Crystal, Space group, Method, Estimated least direct gap [eV]
Ca2Ba2Sb2Se, "I4/mmm, #139", ML-r2SCAN+rVV10, 0.87
C8H2Ni2O6, "R-3, #148", ML-HSE06, 3.25
Sn3Ag2ZnCs2Se2S5, "P-1, #2", ML-HSE06, 2.24
NbTaO2I4, "P1, #1", ML-r2SCAN+D4, 1.07
MnRb2F5, "P4/mmm, #123", ML-HSE06, 4.34
C16H14N4SnO6S4, P-1, ML-HSE06, 2.58
RhSr2TeO6, "C2/m, #12", ML-HSE06, 2.37
LiAgScBr6, C2, ML-r2SCAN+rVV10, 0.44
Ru7Fe2Cs7I7O45, "P1, #1", ML-r2SCAN, 0.58
Cd2In4HgW3Se15, R3m, ML-HSE06, 1.00
GaLa4BP6O24, "P63/m, #176", ML-HSE06, 6.99
RhScSr2F8, "C2/m, #12", ML-HSE06, 3.16
Ca6O10B3F, "Pbcm, #57", ML-HSE06, 6.40
PbTl3Na3Br8, "R-3m, #166", ML-r2SCAN+U+rVV10, 3.30
sulvanite-type copper vanadium selenide, -, ML-HSEsol, 2.13
KCaCrBr6, Cm, ML-HSE06, 3.18
BeCu2GeS4, "Pc, #7", ML-r2SCAN, 1.43
VMgCs2Br6, "C2/m, #12", ML-r2SCAN+U+rVV10, 3.24
K6YF12, "R-3, #148", ML-HSE06, 3.19
Rb2GeSb2Te6, "P-3, #147", ML-HSE06, 1.18
Rb2Sn3F8, C2/m, ML-r2SCAN+rVV10, 3.80
C12H12NaO12Ca, "C2221, #20", ML-r2SCAN+rVV10, 2.51
CaEuAsF, "P21, #4", ML-r2SCAN, 0.33
Nb3AsV6O24, "R3, #146", ML-r2SCAN, 2.07
NbAlSrO5, "C2/c, #15", ML-r2SCAN, 3.71
Cs4PdPtI4Br4, P4/mmm, ML-r2SCAN+rVV10, 1.06
Ag2RbIBrCl, "P63mc, #186", ML-r2SCAN+rVV10, 2.26
MgYF5, P21/c, ML-r2SCAN, 8.17
Mn13H15N3O3, "Cc, #9", ML-r2SCAN+rVV10, 0.69
Bi3YbCa2Na3, "Amm2, #38", ML-HSE06, 0.86
Ni4Ga6HfCl30, "C2/c, #15", ML-HSE06, 4.19
V2SnO6, "C2/m, #12", ML-HSE06, 2.13